Estimates for ideal, clean interfaces

We ran ML-r²SCAN+rVV10 on Cmce CoGe₂ (201) on top of I4/mcm CoSn₂ (110) and found that its work of separation (WoS) is 1.6 J/m².
When Pnma PdSi (111) on top of Fm3̄m LuN (100) is calculated with ML-r²SCAN+rVV10 (remark: this method failed a lab check: work of separation), the work of separation (WoS) is 1.54 J/m².